Rough figures, taken from calculations and perturbed at random.

Q: What is the approximate hybrid DFT (HSE06) metastable charge-state transition level (6+/5+) referenced to the VBM for substitutional carbon on the oxygen site paired with substitutional germanium on the gallium site in monoclinic gallium(III) oxide (remark: C_O–Ge_Ga(+5) may not be converged; the host may rearrange around C_O–Ge_Ga(+5))? A: 0.7 eV.
The E_v(GeSe) - E_v(La₂O₂Te) for orthorhombic GeSe(100) deposited on tetragonal La₂O₂Te(101), according to approximate r2SCAN+rVV10 with HSE06 band edges, is -0.53 eV.
The approximate hybrid DFT (HSE06) pairing energy for E_F at midgap (energy released on pairing) for substitutional fluorine on the sulfur site paired with substitutional phosphorus on the sulfur site in molybdenite (molybdenum disulphide) (P6₃/mmc) is about 0.72 eV.
Approximate r2SCAN+rVV10 with HSE06 band edges puts the barrier height Φ_Bn for tetragonal CoGa₃(001) on top of tetragonal AcOCl(001) (remark: this method failed a lab check: a barrier's change between two metals on one substrate) at 2.23 eV.
Property: E(solute at interface) − E(solute in bulk In₀.₅Ga₀.₅As); system: Bi substituting for As or P at the In₀.₅Ga₀.₅As/InP(001) interface (sheet concentration of 1.43×10¹⁴ atoms/cm²); approximate hybrid DFT (HSE06) value: 0.1 eV.
The approximate DFT (r2SCAN) result for the lowest obtained energy ΔE_min at 3.74 Å defect spacing and charge 0, measured from the closest-pair configuration of substitutional magnesium on the gallium site paired with substitutional oxygen on the nitrogen site in alpha-gallium nitride is 0.5 eV.
Note that the approximate hybrid DFT (HSE06) pairing energy for neutral pair from neutral constituents (energy released on pairing) for substitutional strontium on the hafnium site paired with substitutional zirconium on the hafnium site in HfO₂ (hafnia) (Pca2₁) is about -0.07 eV.
The approximate DFT (r2SCAN) prediction for the 3D migration barrier of manganese interstitial migration in zinc blende gallium antimonide (singly positive, unpaired electrons: 4) is about 1.1 eV.
If you need the interfacial interstitial energy relative to the main interface site for an interstitial chlorine atom at the interface of In₀.₅Ga₀.₅As grown on (001)-oriented InP (sheet concentration of 1.43×10¹⁴ atoms/cm²) (remark: a nearly equal site gives another shift), approximate hybrid DFT (HSE06) gives 0.02 eV.
The approximate r2SCAN (VASP, unrelaxed) value of the E_seg relative to the bulk for phosphorus incorporated on the silicon site surrounded by 3 Ti, 2 Ge and 1 Si (plane 1, site 1) in sample 3 of Si₀.₅Ge₀.₅ contacted with amorphous Ti₀.₆₂(Si,Ge)0.38 is about -1.23 eV.
Estimated pairing energy for E_F at midgap (energy released on pairing) for an oxygen divacancy in α-tin monoxide (approximate hybrid DFT (HSE06)): about 0.7 eV.
